ML-r²SCAN+U predicts that SrMg14NiO16 [Pmmm] has a m_e* of 10 m_e.